Compound	Symmetry	Functional	Hydrostatic bulk modulus [GPa]
Ta₁₂Fe	No. 139	ML-DFT (r2SCAN)	200
PdLa₄N₂	No. 63	ML-DFT (r2SCAN)	74